# Neural-network predictions for known or invented materials (not first-principles results)

ML-r2SCAN meta-GGA predicts that Zr3Sr8Sb4O24 in P1, no. 1 has a predicted band gap of 4.36 eV.

ML-r2SCAN meta-GGA predicts that Hf3InN5 in Cm, no. 8 (T/K = 300) has an isotopically pure lattice thermal conductivity of 11.4 W/(m K).

ML-r2SCAN+U and HSE06 predicts that SnTiF6 in R-3, no. 148 has a static dielectric constant of 24.4.

ML-r2SCAN+rVV10 predicts that the (111) facet of TaBiSr2O6 in C2/m, no. 12 has an ionization energy of 5.61 eV.

ML-r2SCAN meta-GGA predicts that an amorphous SiO2–HfO2 dielectric stack incorporating a layer of Gd–Be–O with cation fractions of 75% Gd and 25% Be (remark: a learned potential made the glass; this method failed a lab check; the HfO2 is largely crystalline) has a threshold shift of -0.352 V.

ML-r2SCAN+rVV10 with HSE06 band edges predicts that tetragonal ZrO2(001)/Y2SiO5(20-1) has a valence offset (film less substrate) of -0.42 eV.

ML-r2SCAN meta-GGA predicts that the (0001) surface of CdTi2Zr2C3 in P63/mmc has a work function of 4.24 eV.

ML-r2SCAN with HSE06 band edges gives the SiGe(110)/HfPt3 interface (remark: this method failed a lab check) an electron barrier of 0.73 eV.

ML-r2SCAN meta-GGA gives Hf7VN8 in Fm-3m, no. 225 a mean linear thermal expansion at 300 K of 6.4 ppm/K.

ML-r2SCAN meta-GGA gives Ni2SrSiAs in I4mm, no. 107 a formation energy of -0.67 eV per atom.

ML-r2SCAN+rVV10 gives HfAu6F12 in R-3, no. 148 a formation energy of -1.69 eV per atom.

ML-r2SCAN meta-GGA gives an isolated Sn solute atom in niobium a heat of solution from its element of -0.80 eV.

ML-r2SCAN meta-GGA gives the (100) facet of BaNaSb in Pnma, no. 62 an ionization energy of 2.34 eV.

ML-HSE06 hybrid DFT predicts that Os4U3PuSe4O10 in Cm, no. 8 has a predicted band gap of 0.36 eV.

ML-r2SCAN meta-GGA predicts that V3In on top of ZrO2 (remark: a learned potential made the glass) has a unrelaxed work of separation of 1.66 J/m².

ML-r2SCAN meta-GGA gives the (110) facet of Nb2MnB in Pnma, no. 62 a work function of 4.14 eV.

ML-r2SCAN+rVV10 predicts that the (0001) facet of indium monoselenide in P6_3/mmc, no. 194 has an ionization energy of 5.93 eV.

ML-r2SCAN+rVV10 predicts that Bi(0001) on Ti-terminated Ti2AlC(0001) (211 MAX type) (remark: this method failed a lab check) has a work of separation of 1.96 J/m².

ML-r2SCAN meta-GGA predicts that Ce14Ag5S10 in R-3m has a bulk modulus of 62 GPa.

ML-r2SCAN+rVV10 gives ZnHgS2 in Pmn2_1, no. 31 (remark: without LO-TO splitting) a highest zone-center phonon of 328 cm⁻¹.

ML-r2SCAN+D3 gives Se-Ge-As glass (26 at.% Ge and 22 at.% As, balance Se) (remark: a learned potential made the glass) a formation energy of -0.09 eV/atom.

ML-r2SCAN+rVV10 gives NiAl(110) on Al2O3(100) (β-gallia structure) (remark: this method failed a lab check) a work of separation of 0.45 J/m².

ML-r2SCAN with hybrid band edges predicts that the interface between Dy0.9Hf0.1O1.55 and GaP (remark: a learned potential made the glass; this method failed a lab check; 4f levels left out) has an electron barrier of 1.15 eV.

ML-r2SCAN meta-GGA gives the (110) facet of Pt9Pd2Ir in P4/mmm, no. 123 a work function of 5.36 eV.